Learned estimates of DFT results.

We ran ML-DFT (r2SCAN) on the ClF3Ge2(302) surface (No. 198) and found that its ionization potential is 6.98 eV.
We ran ML-DFT (r2SCAN) on Au4Ba3Sn4 (No. 71) and found that its plasma frequency is 3.38 eV.
When Ni_{W} in LiMo2Na3Se8W4 (No. 2) is calculated with ML-hybrid DFT (HSE06) (remark: further charges may be stable), the transition level above valence band (0/-1) is 0.61 eV.
We ran ML-r2SCANh on InNbO6Sr2 (No. 225) and found that its estimated band gap is 5.08 eV.
We ran ML-r2SCAN+rVV10 on melt-quenched amorphous Te59Sn35S6 (remark: a learned potential made the glass) and found that its Young's modulus is 24.0 GPa.
We ran ML-r2SCAN+rVV10 on amorphous In64Si33Co3 oxide (remark: a learned potential made the glass) and found that its Young's modulus is 92 GPa.
When HfIn3Ge2N7 (C2/c) is calculated with ML-DFT (r2SCAN), the energy of formation is -0.38 eV per atom.
When La2N4Np (No. 55) is calculated with ML-DFT (r2SCAN), the energy of formation is -1.59 eV per atom.
When double-layer NbSiTe3 is calculated with ML-r2SCAN+rVV10 (remark: this method failed a lab check), the work of separation is 0.313 J/m².
We ran ML-DFT (PBEsol) on Ba3Cr6Ga4Ir2O18 (No. 10) and found that its estimated band gap is 0.78 eV.
When HfPd6Sn (P4/mmm) is calculated with ML-hybrid DFT (HSE06), the estimated band gap is 0.00 eV.
When LaScCo2P4 (P2/m) is calculated with ML-hybrid DFT (HSE06), the estimated band gap is 0.00 eV.
When Ac5Sc3Te15Y2 (No. 166) (at T = 300 K) is calculated with ML-DFT (r2SCAN), the isotopically pure lattice thermal conductivity is 0.83 W/(m K).
We ran ML-r2SCAN+rVV10 with HSE06 band edges on Mo_{Se} in MoO10Sc2Se2 (No. 14) (growth conditions giving the lowest defect formation energy) (remark: further charges may be stable) and found that its formation energy with Fermi level in mid gap is 1.40 eV.
When V_{Ga}^0 in Ga3Sb4Y (No. 215) (at the Ga-rich extreme) is calculated with ML-r2SCAN+rVV10, the defect formation energy is 1.52 eV.
We ran ML-r2SCAN+rVV10 on C2/c Ta6S(10-1) on F-43m GaAs(100) (remark: this method failed a lab check) and found that its work of separation is 3.01 J/m².